## Ba₅V₂Ni₈O₂₂ in C2/c
ML-r2SCAN+U results
electron effective mass: 13.6 m₀